ML-HSE06 with spin–orbit coupling predicts that the Al₀.₁₂₅Ga₀.₈₇₅As₀.₅₆₂₅Sb₀.₄₃₇₅/AlAs₁₋ₓSbₓ (x = 0.3125) heterojunction on InP(110) (remark: this method failed a lab check) has an electron barrier from the first layer into the second of 0.3 eV.